In0.1875Al0.3125Ga0.5As/GaAs0.875P0.125 on GaAs0.8125P0.1875(110) by ML-HSE06+SOC (remark: this method failed a lab check) -> conduction band offset of the second layer with respect to the first layer -0.02 eV
GaAs/Hg₀.₄₃₇₅Cd₀.₅₆₂₅S interface, (110) orientation, at the in-plane lattice constant of InP by ML-HSE06+SOC (remark: this method failed a lab check) -> conduction band offset of the second layer with respect to the first layer -0.39 eV
InP/GaAs₀.₇₅Sb₀.₂₅ interface, (001) orientation, at the in-plane lattice constant of In₀.₆₂₅Al₀.₃₇₅As by ML-HSE06+SOC (remark: this method failed a lab check) -> conduction band offset of the second layer with respect to the first layer -0.09 eV
In₀.₅₆₂₅Ga₀.₄₃₇₅As₀.₈₇₅P₀.₁₂₅/In₀.₅₆₂₅Al₀.₄₃₇₅P interface, (001) orientation, at the in-plane lattice constant of Hg₀.₀₆₂₅Zn₀.₉₃₇₅Se by ML-HSE06+SOC (remark: this method failed a lab check) -> conduction band offset of the second layer with respect to the first layer 0.59 eV
Si₀.₁₅₆₂₅Ge₀.₈₄₃₇₅/Si₀.₁₈₇₅Ge₀.₈₁₂₅ interface, (001) orientation, at the in-plane lattice constant of Si₀.₁₈₇₅Ge₀.₈₁₂₅ by ML-HSE06+SOC (remark: this method failed a lab check) -> conduction band offset of the second layer with respect to the first layer -0.01 eV
Al0.625Ga0.375Sb/In0.1875Al0.8125As0.25Sb0.75 on AlSb(110) by ML-HSE06+SOC (remark: this method failed a lab check) -> conduction band offset of the second layer with respect to the first layer -0.03 eV
GaAs0.3125P0.6875/Al0.5625Ga0.4375P on GaAs(001) by ML-HSE06+SOC (remark: this method failed a lab check) -> conduction band offset of the second layer with respect to the first layer -0.30 eV
Zn₀.₅Mg₀.₅Se/Zn₀.₀₆₂₅Mg₀.₉₃₇₅S interface, (110) orientation, at the in-plane lattice constant of Al₀.₉₃₇₅Ga₀.₀₆₂₅As by ML-HSE06+SOC (remark: this method failed a lab check) -> conduction band offset of the second layer with respect to the first layer 0.28 eV
In₀.₁₈₇₅Ga₀.₈₁₂₅P/AlAs₀.₃₁₂₅P₀.₆₂₅Sb₀.₀₆₂₅ interface, (001) orientation, at the in-plane lattice constant of Ge by ML-HSE06+SOC (remark: this method failed a lab check) -> conduction band offset of the second layer with respect to the first layer -0.32 eV
Zn₀.₁₂₅Cd₀.₁₈₇₅Mg₀.₆₈₇₅S/Hg₀.₀₆₂₅Mg₀.₉₃₇₅S interface, (001) orientation, at the in-plane lattice constant of Hg₀.₆₂₅Zn₀.₃₇₅S by ML-HSE06+SOC (remark: this method failed a lab check) -> conduction band offset of the second layer with respect to the first layer -0.03 eV
GaAs₀.₃₇₅Sb₀.₆₂₅/Al₀.₀₆₂₅Ga₀.₉₃₇₅As₀.₂₅Sb₀.₇₅ interface, (001) orientation, at the in-plane lattice constant of InAs by ML-HSE06+SOC (remark: this method failed a lab check) -> conduction band offset of the second layer with respect to the first layer 0.14 eV
Zn0.6875Cd0.3125Se/Hg0.125Cd0.875S0.4375Se0.5625 on InP(001) by ML-HSE06+SOC (remark: this method failed a lab check) -> conduction band offset of the second layer with respect to the first layer -0.60 eV
In0.25Al0.75As0.1875Sb0.8125/In0.25Ga0.75Sb on In0.625Al0.375As(001) by ML-HSE06+SOC (remark: this method failed a lab check) -> conduction band offset of the second layer with respect to the first layer -0.25 eV
In₀.₄₃₇₅Al₀.₂₅Ga₀.₃₁₂₅As₀.₄₃₇₅Sb₀.₅₆₂₅/In₀.₈₇₅Ga₀.₁₂₅As₀.₈₇₅Sb₀.₁₂₅ interface, (001) orientation, at the in-plane lattice constant of InAs by ML-HSE06+SOC (remark: this method failed a lab check) -> conduction band offset of the second layer with respect to the first layer -0.66 eV
In₀.₃₇₅Ga₀.₆₂₅As₀.₃₇₅P₀.₆₂₅/Al₀.₃₇₅Ga₀.₆₂₅As₀.₆₈₇₅P₀.₃₁₂₅ interface, (001) orientation, at the in-plane lattice constant of GaAs by ML-HSE06+SOC (remark: this method failed a lab check) -> conduction band offset of the second layer with respect to the first layer 0.27 eV
Al₀.₇₅Ga₀.₂₅As₀.₁₈₇₅Sb₀.₈₁₂₅/In₀.₃₁₂₅Al₀.₆₈₇₅As₀.₂₅Sb₀.₇₅ interface, (001) orientation, at the in-plane lattice constant of GaSb by ML-HSE06+SOC (remark: this method failed a lab check) -> conduction band offset of the second layer with respect to the first layer -0.04 eV
CdSe/AlSb interface, (001) orientation, at the in-plane lattice constant of GaSb by ML-HSE06+SOC (remark: this method failed a lab check) -> conduction band offset of the second layer with respect to the first layer 1.29 eV
InAs₀.₆₂₅P₀.₃₇₅/In₀.₈₁₂₅Al₀.₁₈₇₅As interface, (001) orientation, at the in-plane lattice constant of InP by ML-HSE06+SOC (remark: this method failed a lab check) -> conduction band offset of the second layer with respect to the first layer 0.09 eV
Mg₀.₃₇₅Zn₀.₆₂₅O/In₀.₁₈₇₅Al₀.₀₆₂₅Ga₀.₇₅N interface, (101̄0) orientation, at the in-plane lattice constant of GaN by ML-HSE06+SOC (remark: this method failed a lab check) -> conduction band offset of the second layer with respect to the first layer -0.53 eV
ZnS0.5Te0.5/Al0.375Ga0.625P on In0.1875Al0.8125P(001) by ML-HSE06+SOC (remark: this method failed a lab check) -> conduction band offset of the second layer with respect to the first layer -0.36 eV
Si0.75Ge0.25/Si0.34375Ge0.65625 on Si(001) by ML-HSE06+SOC (remark: this method failed a lab check) -> conduction band offset of the second layer with respect to the first layer 0.16 eV
Zn₀.₆₈₇₅Cd₀.₃₁₂₅Se/Zn₀.₅₆₂₅Mg₀.₄₃₇₅S₀.₇₅Se₀.₂₅ interface, (110) orientation, at the in-plane lattice constant of Al₀.₉₃₇₅Ga₀.₀₆₂₅As by ML-HSE06+SOC (remark: this method failed a lab check) -> conduction band offset of the second layer with respect to the first layer 0.46 eV
In₀.₆₂₅Al₀.₃₇₅As/Hg₀.₅Cd₀.₃₁₂₅Mg₀.₁₈₇₅Se interface, (001) orientation, at the in-plane lattice constant of In₀.₅Al₀.₅As by ML-HSE06+SOC (remark: this method failed a lab check) -> conduction band offset of the second layer with respect to the first layer -0.75 eV
In₀.₀₆₂₅Al₀.₆₈₇₅Ga₀.₂₅N/In₀.₀₆₂₅Al₀.₉₃₇₅N interface, (0001) orientation, at the in-plane lattice constant of GaN by ML-HSE06+SOC (remark: this method failed a lab check) -> conduction band offset of the second layer with respect to the first layer 0.39 eV
Si0.8125Ge0.1875/Si0.875Ge0.125 on Si0.09375Ge0.90625(001) by ML-HSE06+SOC (remark: this method failed a lab check) -> conduction band offset of the second layer with respect to the first layer -0.05 eV
In₀.₅₆₂₅Al₀.₄₃₇₅As₀.₈₇₅Sb₀.₁₂₅/GaSb interface, (001) orientation, at the in-plane lattice constant of GaAs₀.₁₂₅Sb₀.₈₇₅ by ML-HSE06+SOC (remark: this method failed a lab check) -> conduction band offset of the second layer with respect to the first layer 0.43 eV
Cd0.9375Mg0.0625Se0.25Te0.75/Hg0.0625Cd0.9375Te0.25Se0.75 on Zn0.5625Cd0.4375Te(001) by ML-HSE06+SOC (remark: this method failed a lab check) -> conduction band offset of the second layer with respect to the first layer -0.44 eV
Al0.75Ga0.25As0.4375P0.5625/AlP on AlAs0.55Sb0.45(001) by ML-HSE06+SOC (remark: this method failed a lab check) -> conduction band offset of the second layer with respect to the first layer -0.19 eV
Si0.65625Ge0.34375/AlAs on Si0.90625Ge0.09375(001) by ML-HSE06+SOC (remark: this method failed a lab check) -> conduction band offset of the second layer with respect to the first layer 0.02 eV
InAs0.5625P0.4375/In0.9375Ga0.0625As0.1875P0.8125 on InP(001) by ML-HSE06+SOC (remark: this method failed a lab check) -> conduction band offset of the second layer with respect to the first layer 0.17 eV
GaAs0.3125Sb0.6875/GaAs0.75Sb0.25 on Al0.125Ga0.875As(001) by ML-HSE06+SOC (remark: this method failed a lab check) -> conduction band offset of the second layer with respect to the first layer -0.16 eV
In0.0625Al0.9375N/ZnO on ZnO(0001) by ML-HSE06+SOC (remark: this method failed a lab check) -> conduction band offset of the second layer with respect to the first layer -1.30 eV